Surrogate-model predictions

Al3Sc(111) on LiYF4(101) (scheelite structure) | ML-predicted r2SCAN+rVV10 (remark: this method failed a lab check: a work of adhesion's change between two substrates) | work of separation: 0.51 J m⁻²
WC-type MoP(0001)/tetragonal LaOF(101) interface | ML-predicted r2SCAN+rVV10 (remark: this method failed a lab check: work of separation) | work of separation: 1.27 J m⁻²
I-4 Ni3P(110) on Pnnm CaCl2(100) | ML-predicted r2SCAN+rVV10 (remark: this method failed a lab check: work of separation) | work of separation: 0.57 J m⁻²
P-4m2 Si3Ge(110) [diamond structure (100)] on Pca21 Bi2MoO6(110) | ML-predicted r2SCAN+rVV10 | work of separation: 1.25 J m⁻²
fluorite-type DyH2(111)/orthorhombic Cu2SnTe3(101) interface | ML-predicted r2SCAN+rVV10 | work of separation: 1.21 J m⁻²
I222 Ag2BaSnSe4(001) on R-3m Sb2Te3(0001) | ML-predicted r2SCAN+rVV10 | work of separation: 0.26 J m⁻²
cubic ScSe(100)/cubic YSb(100) interface | ML-predicted r2SCAN+rVV10 | work of separation: 0.64 J m⁻²
rhombohedral Ti8C5(01-12)/tetragonal ZnGa2Te4(001) interface | ML-predicted r2SCAN+rVV10 (remark: this method failed a lab check: work of separation) | work of separation: 1.95 J m⁻²
cubic ScPt3(110)/cubic KZnF3(100) interface | ML-predicted r2SCAN+rVV10 (remark: this method failed a lab check: work of separation) | work of separation: 1.71 J m⁻²
Pmn21 TaIrTe4(001) on R-3 BiI3(0001) | ML-predicted r2SCAN+rVV10 (remark: this method failed a lab check: work of separation) | work of separation: 0.23 J m⁻²
I41/amd Sn(100) on Cmcm ScSi(010) | ML-predicted r2SCAN+rVV10 | work of separation: 1.68 J m⁻²
TaN(10-11) [P-6m2]/tetragonal Co2B(101) interface | ML-predicted r2SCAN+rVV10 | work of separation: 4.44 J m⁻²